Rough figures, taken from calculations and perturbed at random

We ran approximate HSE06 on a vacant Sr site immediately neighbouring one F atom in place of a host O atom in antiferrodistortive SrTiO3 (remark: sensitive to the host's soft mode; the perfect host can distort, which the reference lacks; the host may rearrange around F_O–v_Sr(+2); a lower state of F_O–v_Sr(+2) may be missing) and found that its ε(+2/-1) referenced to the valence band edge is 0.32 eV.

We ran approximate r2SCAN on Na migration by the interstitial mechanism in Si2N2O (Cmc21) (orthorhombic, charge +1) and found that its kinetic barrier to long-range diffusion (along [0 0 1]) is 0.92 eV.

When As on the Ge sublattice and As occupying one Ge site side by side in rutile GeO2 is calculated with approximate HSE06, the transition level above valence band (+2/0) is 3.09 eV.

We ran approximate r2SCAN on the interstitial Ar atom, q = 0 in zinc-blende ZnTe and found that its migration barrier (in all three dimensions) is 1.45 eV.

We ran approximate HSE06 on In on Ga's site next to interstitial H in β-Ga2O3 (C2/m) and found that its binding energy of the complex formed via In_Ga(0) + H_i(+1) → In_Ga–H_i(+1) is 0.12 eV.

We ran approximate HSE06 on a complex of aluminum substituting for silicon and titanium replacing a hafnium atom in zircon-type HfSiO4 and found that its distance of the 0/-1 level below the conduction band is 5.97 eV.

We ran approximate HSE06 on interstitial O next to interstitial O in β-Si3N4 (remark: O_i–O_i can rearrange into a lower defect) and found that its ε(0/-1) above the valence band maximum is 2.09 eV.

We ran approximate HSE06 on the N_Si-Te_Si pair in diamond cubic Si (Fd-3m) and found that its binding energy (positive if they attract) (between neutral defects) is 2.54 eV.